Cd2Bi(AsO4)2 (P-3) | ML-r2SCAN+U | bulk modulus B_0 81 GPa
C8H8ClNO2 (P2_1) | ML-HSE | predicted band gap 4.24 eV
calcium indium vanadium oxide Ca2InVO6 (P2_1/c) | ML-DD-r2SCANH with spin-orbit coupling | predicted band gap 3.73 eV
Rh dissolved in Ru at 600 K | ML-r²SCAN | segregation free energy at grain boundaries (ΔF_seg) -0.19 eV